Estimates for ideal, clean interfaces

[ML-estimated r2SCAN+rVV10] Im-3m W(110) on P-3m1 La2O3(0001) (remark: this method failed a lab check: work of separation): W_sep = 1.6 J/m^2
[ML-estimated r2SCAN+rVV10] Ag(110)/ThSe₂(101) (remark: this method failed a lab check: work of separation): W_sep = 0.9 J/m^2
[ML-estimated r2SCAN+rVV10] P21/m ZrSe3(001) on I4/mmm BaO2(001): W_sep = 0.4 J/m^2
[ML-estimated r2SCAN+rVV10] Mo(110) on top of Mo-terminated A15-structured Mo₃Si(001) (remark: this method has passed no lab check, and failed one on pairs that react): W_sep = 4.5 J/m^2
[ML-estimated r2SCAN+rVV10] NbAs₂(201̄)/CeO₂(111) (remark: this method failed a lab check: work of separation): W_sep = 1.1 J/m^2
[ML-estimated r2SCAN+rVV10] Cr₃Si(111)/PmPo(100): W_sep = 2.3 J/m^2
[ML-estimated r2SCAN+rVV10] Ta(110) on top of B-terminated aluminium diboride-structured ScB₂(112̄1) (remark: this method has passed no lab check, and failed one on pairs that react): W_sep = 5.2 J/m^2
[ML-estimated r2SCAN+rVV10] C2221 Y3TaO7(110) on Pmn21 Cu3PSe4(010): W_sep = 0.8 J/m^2
[ML-estimated r2SCAN+rVV10] CoGe(001)/SiC(111)B (F4̄3m) (remark: this method failed a lab check: work of separation): W_sep = 3.6 J/m^2
[ML-estimated r2SCAN+rVV10] TiAl(101) on top of Fe2P-structured Pd₂Si(101̄1) (remark: this method has passed no lab check, and failed one on pairs that react): W_sep = 3.2 J/m^2
[ML-estimated r2SCAN+rVV10] SrTl(111)/LiZnP(110) (remark: this method failed a lab check: work of separation): W_sep = 0.9 J/m^2
[ML-estimated r2SCAN+rVV10] Ac(100)/Cr₂AlC(0001): W_sep = 2.7 J/m^2
[ML-estimated r2SCAN+rVV10] P63/mmc Pt2Si3(0001) on Pmmn Cu3Al(100): W_sep = 2.7 J/m^2
[ML-estimated r2SCAN+rVV10] Fm-3m Rb2SnCl6(100) on I4/mmm Ba4As2O(001): W_sep = 0.3 J/m^2
[ML-estimated r2SCAN+rVV10] PdS(110)/MgSe₂(110): W_sep = 0.7 J/m^2
[ML-estimated r2SCAN+rVV10] Ti(0001) on top of zircon-structured YPO₄(100) (remark: this method failed a lab check: a work of adhesion's change between two substrates): W_sep = 1.6 J/m^2